Output of a DFT surrogate for possibly hypothetical materials (not simulated directly):

According to ML-r2SCANh, Sr3Nb2O8 [R-3m] has a predicted electronic band gap of 5.8 eV.

At the ML-r²SCAN level, ZrZn2 on germanium (100) shows an interfacial energy of 0.2 J/m².

According to ML-r²SCAN, Fr2Rb3Sr2Ta2O8Cl3 [C2] has a modulus of rigidity (G) of 13 GPa.

According to ML-r2SCANh, Na3Ta3OS2F12 [Cmcm] has a predicted electronic band gap of 4.0 eV.

According to ML-HSE, K3UCr2S6 [C2/m] has a predicted electronic band gap of 0.6 eV.

According to ML-r2SCAN with HSE06 band edges, Rh2Sb on SiGe(110) (remark: this method failed a lab check) has an electron Schottky barrier of 0.7 eV.

According to ML-evGW0, EuB2S4 [P21/c] has a predicted electronic band gap of 3.0 eV.

At the ML-r²SCAN level, CoAs on Si(111) shows an interfacial energy of 0.7 J/m².